# Output of a DFT surrogate (not calculations)

compound; symmetry; case; functional; formation energy [eV]
Al3ScO6; Ia-3, cubic; neutral vacancy on the Sc sublattice, Sc-rich; ML-r2SCAN; 14.69
GaCu7; Fm-3m, cubic; neutral vacancy on the Cu sublattice, Cu-rich; ML-r2SCAN; 0.85